Estimated by a model fitted to DFT

Ru (space group P63/mmc), W_Ru with a neighbouring V_Ru, hcp by ML-estimated r2SCAN => migration barrier 2.45 eV
Sc2O3 (space group Ia-3), +3 state of Fe_int, bixbyite by ML-r2SCAN => migration barrier 1.62 eV
GeO2, vacancy-mediated Be_Ge (V_Ge partner) in charge state -6, rutile by surrogate HSE06 => diffusion barrier 2.22 eV
NiSi, K on the Ni site paired with a Ni vacancy, orthorhombic by ML-estimated r2SCAN => migration energy 2.52 eV